Estimates, from a fitted model

# ML-estimated melting temperature T_m [K]; ML-estimated heat of formation [eV/atom]; ML-estimated average atomic volume [Å³]
Pd<sub>2</sub>Ga<sub>3</sub> (P-3m1, #164): 1100, -0.62, 16.0
TaSF<sub>3</sub>: 850, -2.68, 17.1
VSe<sub>8</sub>: 610, -0.24, 25
SbI5: 420, -0.17, 44
Si<sub>2</sub>Se: 1300, -0.30, 22
Ir<sub>3</sub>Bi<sub>2</sub>SeS: 1300, -0.24, 20
Pb0.3Mn0.7F2: 1100, -2.75, 14.0
CoCu<sub>4</sub>: 1200, 0.07, 11.7
SrRbBr<sub>3</sub>: 970, -2.32, 38
FeNaK<sub>2</sub>F<sub>6</sub>: 1100, -2.93, 14.5
Er3InCl12: 810, -2.29, 29
MgP (Pbca, #61): 1400, -0.67, 19.6
Al<sub>2</sub>Ta: 2000, -0.27, 16.0
Ni<sub>5</sub>As<sub>2</sub>O<sub>10</sub> (P-1, #2): 1800, -1.43, 10.3
BiI0.53Br0.47: 640, -0.41, 36
Li<sub>15</sub>Ge<sub>4</sub> (I-43d, #220): 1000, -0.34, 16.0
CeBaGe<sub>2</sub>S<sub>6</sub>: 1400, -1.45, 25
CdFeGeS<sub>4</sub>: 1200, -0.60, 22
BrF: 250, -0.58, 22
Ru<sub>8</sub>In<sub>13</sub>Y<sub>26</sub>Ba: 1400, -0.53, 26
Pd<sub>8</sub>In<sub>9</sub>V<sub>26</sub>: 1500, -0.16, 15.3
InCo<sub>2</sub>Ni<sub>2</sub>: 1300, -0.05, 12.7
Ru<sub>2</sub>As: 1600, -0.17, 14.1
HfN0.5828C0.3572 (Fm-3m): 3700, -1.67, 12.0